# A fitted model's guesses (not simulated directly)

Ga(010) on Ti-ended Ti5Si3(0001) (Mn5Si3 structure) by ML-r2SCAN+rVV10 (remark: this method failed a lab check) → interfacial work of separation 2.73 J m⁻²
Al1 Cr1 F1 O4 (P3₁, no. 144) by ML-HSE06 → high-frequency relative permittivity 2.90
Pt3Si on InGaAs2(001) by ML-r²SCAN → γ_int 0.51 J m⁻²
Ce1 F2 O1 (P6₃/mmc, no. 194) by ML-r2SCAN+rVV10 → r2SCAN-BTE orientationally averaged lattice thermal conductivity at 300 K in the isotopically pure limit 5.0 W m⁻¹ K⁻¹
CaCuGe2O6 (C2/c) by ML-HSE06, on the structure from r2SCAN+U → high-frequency relative permittivity 3.38
B4 Cl1 I2 K7 O8 (P1̄, no. 2), neutral K vacancy (V_{K}), K-rich chemical potentials by ML-r²SCAN → E_form 4.23 eV
(0001)-oriented Ag4 Mg2 Y1 Zn1 surface (R3̄m, no. 166) by ML-r²SCAN → surface energy γ 1.05 J m⁻²
amorphous Nb2O5 on InP by ML-r2SCAN with hybrid band edges (remark: a learned potential made the glass; this method failed a lab check) → electron barrier height 1.23 eV
W (Im-3m), dilute Ir solute by ML-r²SCAN → heat of solution with respect to the pure elemental solute 0.73 eV
S1 Se2 Zr2 (C2/m, no. 12) by ML-r²SCAN → bulk modulus B 74 GPa
Ge2 O1 Sb2 (I4/mmm, no. 139) by ML-r²SCAN → bulk modulus B 42.8 GPa
rhombohedral perovskite LaCuO₃(011̄2) contact on cubic NaBr(100) by ML-r2SCAN+rVV10 with HSE06 band edges (remark: this method failed a lab check) → Φ_Bn 3.42 eV
Ga8 O28 Pb1 Si7 (P1, no. 1) by ML-r²SCAN → E_f -2.41 eV/atom
V3GaB8 (P3221) by ML-r²SCAN → estimated band gap 0.00 eV
B6 Ir8 Ni15 (Fm3̄m, no. 225) by ML-r²SCAN → rigidity modulus 76 GPa
Al₀.₇₅Ga₀.₂₅As₀.₄₃₇₅P₀.₅₆₂₅/In₀.₁₂₅Al₀.₈₇₅P₀.₉₃₇₅Sb₀.₀₆₂₅ on GaAs(001) by ML-HSE06 + SOC (remark: this method failed a lab check) → valence band offset ΔE_v (positive if lower in In₀.₁₂₅Al₀.₈₇₅P₀.₉₃₇₅Sb₀.₀₆₂₅) 0.05 eV